Estimates for ideal, clean interfaces

[surrogate r2SCAN+rVV10] ZrPtGe (100) (Pnma)/NaHoS2 (10-14) (R-3m) junction (remark: this method failed a lab check: work of separation): work of separation = 1.92 J/m²